1. amorphous Ta36Al35Zr20Si9 oxide: ML-r2SCAN with HSE06's shift (remark: a learned potential made the glass; this method failed a lab check) predicted Tauc gap 4.98 eV